Estimated by a model fitted to DFT

compound & method & work of separation (WoS) [J m-2] \\
\hline
V₃S(101)/Ta₂N(10-10) stack & ML-estimated r²SCAN+rVV10 & 4.18 \\